# Machine-learning estimates (not first-principles results)

[ML-r2SCAN] amorphous SiO₂/HfO₂ interface modified by an oxide layer of 50 at.% Al and 50 at.% Sc on a cation basis (remark: a learned potential made the glass; this method failed a lab check; the HfO2 is largely crystalline): ΔVth = -0.018 V
[ML-r2SCAN+rVV10] stack of two LuInTe₃ monolayers (remark: this method failed a lab check): W_sep = 0.255 J m-2
[ML-r2SCAN+rVV10] TlTe₃ (Im3̄m), (111) slab: surface energy γ = 0.33 J m-2
[ML-r2SCAN with hybrid band edges] film of Zn₀.₆Hf₀.₄O₁.₄ on 4H-SiC (remark: a learned potential made the glass; this method failed a lab check): conduction band offset (CBO, Zn₀.₆Hf₀.₄O₁.₄ relative to 4H-SiC) = -0.51 eV
[ML-r2SCAN] Ca2FeO5 (P21/c), (10-2) surface: IP = 5.40 eV
[ML-r2SCAN+rVV10] ZrAs2Se6 (R3) (remark: without LO-TO splitting): highest Γ-point phonon frequency = 304 cm⁻¹
[ML-r2SCAN+rVV10 with HSE06 band edges] Fm-3m TbAs(100) on P-3m1 CaMg2Bi2(0001) (remark: this method failed a lab check; 4f levels left out): barrier height ΦBn = 1.09 eV
[ML-r2SCAN+rVV10] amorphous In70Al16Ga9Sn5 oxide (remark: a learned potential made the glass): E_form = -2.02 eV per atom